Output of a DFT surrogate (not calculations)

When Nb3 Ta4 Ti1 (space group Pmmm) is calculated with ML-r2SCAN, the plasma energy is 6.0 eV.
When Mg4 Mo1 (space group I41/a) is calculated with ML-r2SCAN, the plasma energy is 3.6 eV.